Machine-learning estimates, not calculations

With ML-predicted r2SCAN, we obtain for C migration by the vacancy mechanism in SiO2 in P3221 (α-quartz, on O's site, paired with a vacancy of O, charge +2) an energy barrier for diffusion (excluding formation) of 3.78 eV.
With estimated HSE06, we obtain for N on O's site next to Na on Zr's site in Hf0.5Zr0.5O2 in hafnia's polar orthorhombic form, with Hf and Zr in alternate (001) planes a binding energy (positive if they attract) (between neutral defects) of 3.81 eV.
With ML-estimated r2SCAN, we obtain for O-site Cl with an adjacent O vacancy, q = +3 in zircon, ZrSiO4 a long-range migration barrier of 2.71 eV.
Calculations on the nearest-neighbour pair of a single O atom replacing N and one Y atom in place of a host B atom in h-BN with ML-estimated HSE06 yield a binding energy associated with O_N(+1) + Y_B(0) → O_N–Y_B(+1) of 1.97 eV.
Calculations on a complex of arsenic on the selenium site and calcium at a zinc site in zinc-blende ZnSe in F-43m with surrogate HSE06 yield a charge-conserving binding energy for As_Se(+1) + Ca_Zn(0) → As_Se–Ca_Zn(+1) of 0.27 eV.
Calculations on the Ti_W-Cu_i pair in 2H-WS2 in P63/mmc with ML-predicted HSE06 yield an energy lowering upon pairing, Ti_W(-2) + Cu_i(+1) → Ti_W–Cu_i(-1) of 1.26 eV.
With surrogate HSE06, we obtain for the Nb interstitial, q = +3 in cuprite Cu2O a diffusion barrier of 0.89 eV.
Calculations on a nearest-neighbor pair of an extra, interstitial K atom and Se at a Ge site in SiGe, ordered as zinc blende (the real alloy is random) with ML-HSE06 yield an energy gain upon Se_Ge(0) + K_i(+1) → Se_Ge–K_i(+1) of 0.51 eV.
Calculations on the 1NN complex of Ti substituting for Ga with substitutional Se on the As site in zinc-blende GaAs with ML-HSE06 yield a neutral complex dissociation energy of 0.18 eV.
With estimated HSE06, we obtain for Mg substituting for Ga next to interstitial Cr in β-Ga2O3 a charge-neutral pair binding energy of 3.67 eV.
Calculations on vacancy-mediated Si diffusion in CdTe in F-43m (zinc-blende, on Te's site, paired with a vacancy of Te, charge 0) with ML-estimated r2SCAN yield a migration barrier of 1.36 eV.
Calculations on the V_Al-Li_i pair in zinc-blende AlAs with surrogate HSE06 yield a binding energy (attraction positive) for v_Al(-1) + Li_i(+1) → v_Al–Li_i(0) of 0.85 eV.